ML-r²SCAN gives Ti16CoC8As7 [Amm2] a cohesive energy of 5.9 eV/atom.

ML-r²SCAN gives Hf8Au5Pt [P-31m] a cohesive energy of 5.8 eV/atom.

ML-r²SCAN predicts that GdCdIn2 [Cmcm] has a cohesive energy of 2.9 eV/atom.

ML-r²SCAN gives Ni₃Zr₄N₃ [P2₁/m, #11] a cohesive energy of 6.4 eV/atom.

ML-r²SCAN gives Sr4Ir3C5 [C2/m] a cohesive energy of 5.8 eV/atom.

ML-r²SCAN predicts that SrRh2Sb2 [Pnma] has a cohesive energy of 4.3 eV/atom.

ML-r²SCAN gives Ca₂Pd₃Si [P-3m1, #164] a cohesive energy of 4.2 eV/atom.

ML-r²SCAN gives MgSnS [R-3m, #166] a cohesive energy of 3.5 eV/atom.

ML-r²SCAN+rVV10 predicts that NaScGeS₄ [Pnma, #62] has a cohesive energy of 4.4 eV/atom.

ML-r²SCAN gives V₆ReNi₅ [Cmmm, #65] a cohesive energy of 5.1 eV/atom.

ML-r²SCAN predicts that Al₄NiCa [Pmmm, #47] has a cohesive energy of 3.9 eV/atom.

ML-r²SCAN gives TiTa6C4 [Cmcm] a cohesive energy of 8.0 eV/atom.

ML-r²SCAN predicts that Sc5Pt4Ge6 [Immm] has a cohesive energy of 5.4 eV/atom.

ML-r²SCAN+rVV10 predicts that K₄MnCrCu₂S₈ [Fddd, #70] has a cohesive energy of 3.7 eV/atom.

ML-r²SCAN predicts that Li₈N₂Se [I4₁md, #109] has a cohesive energy of 3.0 eV/atom.

ML-r²SCAN+rVV10 predicts that ScSBr [Pmmn, #59] has a cohesive energy of 5.1 eV/atom.

ML-r²SCAN gives UCu₃ [P4/nmm, #129] a cohesive energy of 4.3 eV/atom.

ML-r²SCAN gives LiBiO₂ [Fdd2, #43] a cohesive energy of 3.9 eV/atom.

ML-r²SCAN predicts that ZrPdZn₆ [P4/mmm, #123] has a cohesive energy of 2.6 eV/atom.

ML-r²SCAN+rVV10 predicts that Pt₂Sb₃Te [P-3m1, #164] has a cohesive energy of 4.2 eV/atom.

ML-r²SCAN+rVV10 gives K₃YLa₂Se₆ [C2/m, #12] a cohesive energy of 4.7 eV/atom.

ML-r²SCAN gives Rh₅Al₆ [Immm, #71] a cohesive energy of 5.4 eV/atom.

ML-r²SCAN gives Zr₂Ta₂Ni₁₁Te [I-4m2, #119] a cohesive energy of 5.4 eV/atom.

ML-r²SCAN predicts that Sc₃PtIn₂ [Cmmm, #65] has a cohesive energy of 4.5 eV/atom.

ML-r²SCAN+rVV10 gives NaTlPb2Cl6 [R3] a cohesive energy of 3.2 eV/atom.

ML-r²SCAN gives Hf12Mg3Ti2Al9Au12 [P4/nmm] a cohesive energy of 4.9 eV/atom.

ML-r²SCAN+rVV10 gives K2NpAc2S6 [C2/m] a cohesive energy of 5.1 eV/atom.

ML-r²SCAN predicts that Ac₂SiTe [Cmcm, #63] has a cohesive energy of 4.8 eV/atom.

ML-r²SCAN predicts that CsXeCl₇ [P4/mmm, #123] has a cohesive energy of 1.9 eV/atom.

ML-r²SCAN predicts that Gd₄O₅ [Immm, #71] has a cohesive energy of 6.7 eV/atom.

ML-r²SCAN+rVV10 predicts that C₂₄H₁₆HgMn₂N₄S₆Bi₂ [P-1, #2] has a cohesive energy of 5.0 eV/atom.

ML-r²SCAN predicts that Sc4Ir3Si [P4/mmm] has a cohesive energy of 6.3 eV/atom.